Estimates for ideal, clean interfaces

| Formula | Method | Remark | Work of separation [J/m²] |
|---|---|---|---|
| SrMg(111)/PtAl(100) stack | ML-predicted r²SCAN+rVV10 | - | 2.23 |
| Mo3Ge(111)/Zr3AlN(010) stack | ML-predicted r²SCAN+rVV10 | - | 4.11 |
| Mg2Si(111)/hexagonal BN(0001) stack | ML-predicted r²SCAN+rVV10 | - | 0.37 |
| Er2O2Se(01-11)/Si(110) stack | ML-predicted r²SCAN+rVV10 | - | 1.31 |
| Tc(0001)/Ge(100) stack | ML-predicted r²SCAN+rVV10 | this method failed a lab check: work of separation | 2.78 |
| V3Si(100)/ThSe(100) stack | ML-predicted r²SCAN+rVV10 | - | 2.13 |
| RuAl2(001)/AlF3(0001) stack | ML-predicted r²SCAN+rVV10 | - | 0.88 |
| AlF3(01-12)/ZnWO4(010) stack | ML-predicted r²SCAN+rVV10 | - | 0.67 |
| Hf(10-11)/Mo5Ge3(101) stack | ML-predicted r²SCAN+rVV10 | - | 4.21 |
| MnPt(001)/hexagonal NbN(10-10) stack | ML-predicted r²SCAN+rVV10 | - | 3.63 |
| Bi2TeO6(010)/AgAuF4(100) stack | ML-predicted r²SCAN+rVV10 | - | 1.13 |
| Rh(111)/brookite-type TiO2(001) stack | ML-predicted r²SCAN+rVV10 | this method failed a lab check: a work of adhesion's change between two substrates | 1.45 |
| Cu2O(110)/RbGeI3(110) stack | ML-predicted r²SCAN+rVV10 | - | 0.67 |
| Pm-3m LaPb3(110) on Cmce BaB2Se6(001) | ML-predicted r²SCAN+rVV10 | this method failed a lab check: work of separation | 0.8 |
| CoGe2(110)/NbRu(110) stack | ML-predicted r²SCAN+rVV10 | - | 4.07 |
| Bi2Ru2O7(111)/GaS(0001) stack | ML-predicted r²SCAN+rVV10 | this method failed a lab check: work of separation | 0.62 |